Surrogate-model predictions (not calculations):

We ran ML-r²SCAN+U on Ca3Cd2As3O12 in I41/acd and found that its ab-plane effective electron mass is 0.6 m_e. When Mg4Al8Ba5O21 in I4/m, no. 87 is calculated with ML-r2SCAN, the ab-plane effective electron mass is 0.7 m_e. When Zn3MnGa8O16 in P-4m2 is calculated with ML-r²SCAN+U, the ab-plane effective electron mass is 0.27 m_e. We ran ML-r²SCAN+rVV10 on Mn2Na2RbCl7 in I4/mmm, no. 139 and found that its ab-plane effective electron mass is 1.2 m_e. When TcRb2Br2Cl4 in I4/mmm, no. 139 is calculated with ML-r²SCAN+rVV10, the ab-plane effective electron mass is 4 m_e. We ran ML-r²SCAN+rVV10 on CsTl2AlCl6 in R-3 and found that its ab-plane effective electron mass is 0.9 m_e. We ran ML-r2SCAN on KHf2(PO4)3 in R-3c and found that its ab-plane effective electron mass is 5 m_e. When MgSrSbF in P4/nmm, no. 129 is calculated with ML-r2SCAN, the ab-plane effective electron mass is 0.28 m_e. We ran ML-r2SCAN on In2SrSe4 in I-4, no. 82 and found that its ab-plane effective electron mass is 0.23 m_e. We ran ML-r²SCAN+rVV10 on AlYSb2 in P-4m2, no. 115 and found that its ab-plane effective electron mass is 0.3 m_e. When Sn2Rb3CsI9Br3 in P63mc, no. 186 is calculated with ML-r²SCAN+rVV10, the ab-plane effective electron mass is 0.4 m_e. We ran ML-r2SCAN on Li2ClF in P4/nmm, no. 129 and found that its ab-plane effective electron mass is 0.6 m_e. When Cs2CdBr2Cl2 in I4/mmm is calculated with ML-r²SCAN+rVV10, the ab-plane effective electron mass is 0.4 m_e. When KSi in I41/acd is calculated with ML-r2SCAN, the ab-plane effective electron mass is 0.7 m_e. We ran ML-r2SCAN on Pb2MnO4 in P42/mbc and found that its ab-plane effective electron mass is 1.6 m_e. We ran ML-r²SCAN+U on Sr2IrThO6 in I4/m and found that its ab-plane effective electron mass is 2.3 m_e. We ran ML-r²SCAN+rVV10 on UP2O6 in P42/m and found that its ab-plane effective electron mass is 14 m_e. We ran ML-r2SCAN on Zn4Yb4I3ClO24 in P312, no. 149 and found that its ab-plane effective electron mass is 32 m_e. When V2Sr3S8 in R-3m, no. 166 is calculated with ML-r²SCAN+rVV10, the ab-plane effective electron mass is 2.2 m_e. When Mn3BaO7 in R-3, no. 148 is calculated with ML-r²SCAN+U+rVV10, the ab-plane effective electron mass is 2.9 m_e. When InGeS3 in P-31m, no. 162 is calculated with ML-r²SCAN+rVV10, the ab-plane effective electron mass is 0.20 m_e. When Al2AsTe4 in P4/nnc is calculated with ML-r²SCAN+rVV10, the ab-plane effective electron mass is 0.4 m_e. When chalcopyrite GaAgTe2 is calculated with ML-r²SCAN+rVV10, the ab-plane effective electron mass is 0.08 m_e. When Cd2LiRb2Cl7 in I4/mmm, no. 139 is calculated with ML-r²SCAN+rVV10, the ab-plane effective electron mass is 0.4 m_e. We ran ML-r²SCAN+U on Ti3V2WP6O24 in R3, no. 146 and found that its ab-plane effective electron mass is 30 m_e. We ran ML-r²SCAN+rVV10 on Rb6OCl4 in R-3c, no. 167 and found that its ab-plane effective electron mass is 0.5 m_e. When Rb2LiPd3F12 in R-3m is calculated with ML-r2SCAN, the ab-plane effective electron mass is 5 m_e. When Sr3CoTa2O9 in P-3m1 is calculated with ML-r²SCAN+U, the ab-plane effective electron mass is 0.8 m_e. We ran ML-r2SCAN on AuMgF6 in R-3, no. 148 and found that its ab-plane effective electron mass is 12 m_e. We ran ML-r²SCAN+rVV10 on CaGeAs2 in I-42d, no. 122 and found that its ab-plane effective electron mass is 0.6 m_e. When Sr6As3FCl2 in P-3m1 is calculated with ML-r2SCAN, the ab-plane effective electron mass is 0.4 m_e. We ran ML-r2SCAN on TiGa2CaO6 in R3, no. 146 and found that its ab-plane effective electron mass is 4 m_e.